{"formula": "Y3NaF10", "sg": "No. 225", "case": "vacant fluorine site, in the growth that favours it most", "xc": "ML-r²SCAN with HSE06 band edges", "remark": "further charges may be stable", "defect formation energy E^f for a mid-gap Fermi level [eV]": -2.05}
{"formula": "amorphous Mo48Fe19La19Al14 oxide", "xc": "ML-r²SCAN+rVV10", "remark": "a learned potential made the glass", "density (d) [g/cm^3]": 5.16}